Approximate values: calculated results with some random noise added.

For Au solute in Al at 750 K, the approximate r2SCAN meta-GGA segregation energy at the deepest site is about -0.4 eV.
Question: For a cubic Si(110)/cubic Sc2O3(110) heterostructure, what is the valence offset (film less substrate) in approximate r2SCAN+rVV10 with HSE06 band edges? Answer: about 3.76 eV.
The approximate HSE06 hybrid DFT prediction for the binding energy (positive if they attract) (Fermi level at the conduction band's bottom) of the H–C complex (H_i–C_O) in monoclinic zirconium(IV) oxide (P2_1/c, #14) is -0.72 eV.
The hole barrier obtained with approximate r2SCAN with HSE06 band edges for the Zr2Ni/AlGaSb2(001) metal-semiconductor junction (remark: this method failed its lab check) is about 0.0 eV.
Based on approximate PBE0, the binding energy (positive if they attract) (S_O(0) + Zr_Si(-1) → S_O–Zr_Si(-1)) for the Zr–S complex (ZrSi–SO) in alpha-quartz silicon(IV) oxide is estimated at about 0.62 eV.
